ML estimates for known or invented materials (not calculations):

With ML-r2SCAN meta-GGA, we obtain for trigonal Al5GeSe4 (P31m, No. 157) a formation enthalpy of -0.6 eV atom⁻¹.